These calculated values have been blurred a little, so none is exact

Formula & Space group & Case & Method & Result \\
\hline
alpha-quartz SiO2 & P3221 & Al on Si's site next to Mg on Si's site & approximate HSE06 & association energy (> 0 is attractive) for (Al$_{\mathrm{Si}}$–Mg$_{\mathrm{Si}}$)$^{-2}$ from Al$_{\mathrm{Si}}^{-1}$ + Mg$_{\mathrm{Si}}^{-1}$ -0.19 eV \\
w-AlN & - & C-Ge pair (C$_{\mathrm{N}}$–Ge$_{\mathrm{Al}}$) & approximate HSE06 & association energy (> 0 is attractive) for (C$_{\mathrm{N}}$–Ge$_{\mathrm{Al}}$)$^{+1}$ from C$_{\mathrm{N}}^{0}$ + Ge$_{\mathrm{Al}}^{+1}$ 0.72 eV \\
HfZrO$_{4}$ & Pc & La-Ta pair (La$_{\mathrm{Zr}}$–Ta$_{\mathrm{Hf}}$), long-range-ordered alloy & approximate HSE06 & association energy (> 0 is attractive) for (La$_{\mathrm{Zr}}$–Ta$_{\mathrm{Hf}}$)$^{-1}$ from La$_{\mathrm{Zr}}^{-1}$ + Ta$_{\mathrm{Hf}}^{0}$ 0.04 eV \\
diamond cubic Si & Fd$\bar{3}$m & Al-Au pair (Al$_{\mathrm{Si}}$–Au$_{\mathrm{Si}}$) & approximate HSE06 & association energy (> 0 is attractive) for (Al$_{\mathrm{Si}}$–Au$_{\mathrm{Si}}$)$^{-1}$ from Al$_{\mathrm{Si}}^{-1}$ + Au$_{\mathrm{Si}}^{0}$ 0.97 eV \\